{"formula": "Ag-Zn compound AgZn", "sg": "Cmmm, no. 65", "xc": "ML-r2SCAN", "absorptive part of the interband relative permittivity at 1.5 eV": 3.99}
{"formula": "titanium tin carbide (Ti5Sn2C3)", "sg": "R-3m, no. 166", "xc": "ML-r2SCAN", "absorptive part of the interband relative permittivity at 1.5 eV": 20.6}